amorphous W oxynitride with 8% N by ML-r²SCAN with HSE06's shift (remark: a learned potential made the glass; this method failed a lab check) → estimated Tauc optical gap 3.67 eV
Pt<sub>5</sub>TaMg<sub>4</sub> (space group P4/mmm) by ML-DFT-r2SCAN → shear modulus μ 74 GPa